Estimates from a network trained on simulations:

Calculations on the (11-1) surface of Sr2PdF8 in C2/m (from the bulk band edges) with ML-r²SCAN yield a valence band maximum below the vacuum level of 8.57 eV.
With ML-r²SCAN+rVV10, we obtain for Cu(111)/ZnAl$_2$O$_4$(001) (remark: this method failed a lab check) an ideal work of separation of 0.87 J/m^2.
Calculations on the GaAs$_{0.0625}$Sb$_{0.9375}$/In$_{0.375}$Al$_{0.625}$As heterojunction on InP(001) with ML-HSE06 + SOC (remark: this method failed a lab check) yield a CBO (In$_{0.375}$Al$_{0.625}$As − GaAs$_{0.0625}$Sb$_{0.9375}$) of -0.17 eV.
With ML-r²SCAN, we obtain for a neutral B vacancy defect in BHO$_3$Rb$_2$ in Pnma (B-rich) a defect formation energy of 8.01 eV.
Calculations on a P-on-Si substitution in calcium magnesium silicide (CaMgSi) in Pnma with ML-HSE (remark: further charges may be stable) yield a trap level E$_t$ − E$_v$ (+/0) of 0.28 eV.
Calculations on CaCuLuS$_2$Se in Cmcm with ML-HSE yield a predicted VBM–CBM gap of 2.12 eV.
With ML-r²SCAN, we obtain for MnNiSb$_2$ in P$\bar{3}$m1 a modulus of elasticity in shear of 43.0 GPa.
Calculations on Ni migration by the vacancy mechanism in TiNi3Ag4Mo in Pm-3m (path: the easiest) with ML-r²SCAN on a learned potential's paths yield a diffusion barrier of 1.07 eV.
With ML-r²SCAN, we obtain for HfN deposited on AlAs(001) an areal energy density of the interface of 1.01 J/m^2.
With ML-r²SCAN, we obtain for ordered In$_{0.5}$Ga$_{0.5}$Sb in P2$_1$/c a lattice contribution to the thermal conductivity at 300 K (directional average, single isotope per element, r2SCAN + BTE) of 6.2 W/m·K.
Calculations on Ba$_2$N$_3$V in C2/c with ML-r²SCAN yield a modulus of elasticity in shear of 35.0 GPa.
With ML-r²SCAN, we obtain for Na2V4O11 in C2/c (at 300 K) an isotopically pure lattice thermal conductivity of 1.67 W/m·K.
Calculations on Na(CH4ON2)Cl·H2O in C2 with ML-r²SCAN and r²SCAN+rVV10 yield a static ε$_r$ of 4.31.
With ML-r²SCAN, we obtain for CoGaS$_2$ in I$\bar{4}$2d (temperature: 300) a lattice contribution to the thermal conductivity at 300 K (directional average, single isotope per element, r2SCAN + BTE) of 24.2 W/m·K.
With ML-r²SCAN+rVV10 with HSE06 band edges, we obtain for monolayer WSi2N4 on Ru(11-20) (remark: this method failed a lab check) a Schottky barrier height for electrons of 0.57 eV.
With ML-HSE, we obtain for amorphous As39Si11Ge5S45 (remark: a learned potential made the glass) a predicted energy gap excluding band tails of 2.45 eV.